Estimated by a model fitted to DFT

[surrogate HSE06] monoclinic ZrO2 (P21/c), C on Zr's site next to Sn on Zr's site: complex binding energy for C_{Zr}^{-2} + Sn_{Zr}^{0} -> (C_{Zr}–Sn_{Zr})^{-2} (energy released on pairing) = 0.85 eV